Compound; Symmetry; Method; VB spin splitting [meV]
TlSb4F13; #178; ML-r²SCAN with spin–orbit coupling; 0.26
TaAg3Te4; #215; ML-r²SCAN with spin–orbit coupling; 0.87
CuRb2Br; #63; ML-r²SCAN with spin–orbit coupling; 0.00
Mo3Hg2Zn2S7O4; #4; ML-r²SCAN with spin–orbit coupling; 2.75
CsBaBi; P4/nmm; ML-r²SCAN with spin–orbit coupling; 0.00
Cs2Li4ZnP13N3; Pca21; ML-r²SCAN with spin–orbit coupling; 0.05
CdLiRbS2; #67; ML-r²SCAN with spin–orbit coupling; 0.00
RhLa3O6; #148; ML-r²SCAN with spin–orbit coupling; 0.00